Neural-network predictions (not simulated directly):

R-3 CaSnO3(01-12) on F-43m ZnS(110) was studied in ML-r2SCAN+rVV10 with HSE06 band edges, where its valence band discontinuity ΔE_v (positive if higher in CaSnO₃) equals -1.88 eV. Within ML-r2SCAN+rVV10, the (21-2) facet of TlGaBr₄ (space group P2₁/c, monoclinic) is found to have a γ_surf of 0.15 J/m².